# Approximate values from a learned model for known or invented materials (not simulated directly)

Sc2CaSrF10 (I4/mmm), at T = 300 K; ML-r2SCAN; lattice thermal conductivity without isotope scattering 2.65 W/m·K
Yb3Si6Mo2W4 (Amm2); ML-r2SCAN; shear modulus μ 101 GPa
NaZr3Ti3O12 (R-3c); ML-r2SCAN; incompressibility 184 GPa
non-crystalline WMgON (24.6 at.% W, 7.3 at.% Mg, 42.2 at.% O and 25.9 at.% N); ML-r2SCAN+rVV10 (remark: a learned potential made the glass); E-modulus 90 GPa
GaLaTe3 (Pnma); ML-r2SCAN; static dielectric constant 20.0
DyFe2Co2B (Cmm2); ML-r2SCAN; incompressibility 153 GPa
non-crystalline Ge-Se-Sn (30 at.% Se and 25 at.% Sn, balance Ge); ML-r2SCAN with HSE06's shift (remark: a learned potential made the glass; this method failed a lab check); predicted optical band gap E_g from the Tauc plot 0.36 eV
Y2SiTe (I41/amd), neutral Te vacancy defect (Vac(Te)), Te-rich growth conditions; ML-r2SCAN; defect formation energy 4.08 eV
Ba6As2PF (P21/c); ML-r2SCAN+rVV10; ΔE_f -1.56 eV/atom
Ca2Sr7Ba3 (Cmmm); ML-r2SCAN; intraband plasma frequency 1.60 eV
CrTeO6 (Imma), (101)-oriented surface; ML-r2SCAN; ionisation energy 7.90 eV
non-crystalline SiCaON (33.8 at.% Si, 6.9 at.% Ca, 28.4 at.% O and 30.8 at.% N); ML-r2SCAN+rVV10 (remark: a learned potential made the glass); E-modulus 139 GPa